YMg(110) [Pm3̄m]/silicon carbide (110) [F4̄3m] interface | ML-r2SCAN+rVV10 with HSE06 band edges (remark: this method failed a lab check) | barrier height ΦBn 0.60 eV